These calculated values have been blurred a little, so none is exact

We ran approximate HSE06 on the aluminum vacancy paired with the oxygen vacancy in theta-Al2O3 and found that its binding energy E_b (neutral defects, > 0 is attractive) is 7.1 eV.
We ran approximate r²SCAN on Pt migration by the interstitial mechanism in HfZrO4 (Pc) (ordered ferroelectric, charge 0) and found that its E_m along [1 0 0] is 1.05 eV.
We ran approximate HSE06 on a tungsten-for-hafnium substitution paired with interstitial hydrogen in m-HfO2 and found that its (0/1−) level relative to the valence band maximum is 4.55 eV.
We ran approximate HSE06 on C on Si's site next to interstitial C in 4H-SiC (P63mc) and found that its (1+/0) level's depth below the conduction band minimum is 2.29 eV.
We ran approximate HSE06 on a magnesium-for-zirconium substitution paired with an yttrium-for-zirconium substitution in monoclinic O2Zr and found that its binding energy E_b (E_F = E_v + E_g/2, > 0 is attractive) is 0.11 eV.
When a substitutional bismuth impurity paired with a substitutional zinc impurity in diamond cubic Si (Fd-3m) is calculated with approximate HSE06, the (0/1−) level relative to the valence band maximum is 0.25 eV.
We ran approximate HSE06 on a vacancy of Mo next to a vacancy of Mo in 2H-MoS2 (P63/mmc) (remark: v_Mo–v_Mo can rearrange into a lower defect) and found that its binding energy E_b (V_Mo′ + V_Mo′ ⇌ (V_Mo-V_Mo)′′, > 0 is attractive) is 2.16 eV.
When a magnesium-for-aluminum substitution paired with a magnesium-for-aluminum substitution in rhombohedral AlLaO3 (R-3c) is calculated with approximate HSE06 (remark: the host may rearrange around Mg_Al–Mg_Al(+1); the host may rearrange around Mg_Al–Mg_Al(0)), the (1+/0) level relative to the valence band maximum is 0.11 eV.
We ran approximate HSE06 on a germanium-for-aluminum substitution paired with an yttrium-for-aluminum substitution in wurtzite AlN (P63mc) (remark: the host may rearrange around Ge_Al–Y_Al(-1)) and found that its binding energy E_b (Ge_Al′ + Y_Al× ⇌ (Ge_Al-Y_Al)′, > 0 is attractive) is 0.4 eV.
We ran approximate HSE06 on a fluorine-for-oxygen substitution paired with a silicon-for-gallium substitution in β-Ga2O3 (C2/m) and found that its binding energy E_b (n-type limit, E_F = E_c, > 0 is attractive) is -0.4 eV.
When Ga on In's site next to a vacancy of In in bixbyite In2O3 (Ia-3) is calculated with approximate HSE06 (remark: the host may rearrange around Ga_In–v_In(+1); the host may rearrange around v_In(+1)), the binding energy E_b (Ga_In× + V_In• ⇌ (Ga_In-V_In)•, > 0 is attractive) is 0.32 eV.
When silicon hopping between interstitial positions in α-quartz GeO2 (charge state 0) is calculated with approximate HSE06 (remark: r2SCAN's barrier changed by +0.45 eV from the smaller supercell to the larger, so it may not be converged in the cell's size; In r2SCAN a form with the displaced host atom further from the guest, or the host further rearranged, lies up to 0.1 eV below the lowest compact form; At the highest saddle the closed shell isn't the lowest electronic state), the 3D migration barrier is 3.58 eV.
We ran approximate r²SCAN on tantalum hopping between interstitial positions in zinc-blende GaP (charge state 0, unpaired electrons: 1) (remark: The search reached its limit of time before it had tried every likely hop, so a lower path is likelier than usual; If the spin changes on the way, to 3 unpaired electrons, the barrier in r2SCAN could be as low as 1.66 eV; If the spin changes on the way, to 3 unpaired electrons, the barrier in HSE06 could be as low as 1.70 eV) and found that its 3D migration barrier is 2.12 eV.
We ran approximate HSE06 on a boron-for-beryllium substitution paired with a fluorine-for-oxygen substitution in alpha-BeO (remark: B_Be–F_O can rearrange into a lower defect) and found that its binding energy E_b (neutral defects, > 0 is attractive) is 3.52 eV.
We ran approximate HSE06 on an iron-for-gallium substitution paired with interstitial lithium in wurtzite GaN (P63mc) and found that its (1+/0) level relative to the valence band maximum is 1.91 eV.
When La migration by the interstitial mechanism in BN (P63/mmc) (hexagonal, charge +3) is calculated with approximate r²SCAN, the 2D migration barrier in the (0 0 1) plane is 0.44 eV.